Machine-learning estimates, not calculations

When Ibam Ti6Ge5(011) on a Pm-3m BaMoO3(110) substrate is calculated with ML-r2SCAN+rVV10, the work of separation is 2.62 J/m².